Ti2VO6 in C2/c, no. 15 by ML-r2SCAN+U shifted to the HSE06 gap → ideal solar cell efficiency for a 0.5 μm thick absorber with direct absorption only 8 %
Tb2PdIr2 in C2/c, neutral Tb vacancy by ML-DFT (r2SCAN) (remark: 4f moments left out) → ΔM_tot per vacancy 0.00 Bohr magnetons
Mg3Al6In2Te9Se6 in Cm by ML-r2SCAN+rVV10 and r2SCAN → stabilisation energy of the hole polaron 37 meV
MnIr2Zn6 in C2/m, no. 12 by ML-DFT (r2SCAN) → D(E_F) with spin-orbit interaction 0.29 per eV per atom